Within ML-DFT-r2SCAN, a neutral Sn vacancy in Y12SnO20 [I23] (Sn-rich) is found to have an energy of formation of 8.35 eV.
Within ML-DFT-r2SCAN, a neutral Ba vacancy (V_Ba) in dibarium stannate [I4/mmm, tetragonal] (Ba-rich) is found to have an energy of formation of 9.16 eV.
A neutral O vacancy in Ca2ThHf6O16 [R-3] (O-rich) was studied in ML-DFT-r2SCAN, where its energy of formation equals 6.55 eV.
Within ML-DFT-r2SCAN, a neutral Ho vacancy (V_Ho) in HoCoSn [P-62m, hexagonal] (Ho-rich) is found to have an energy of formation of 3.34 eV.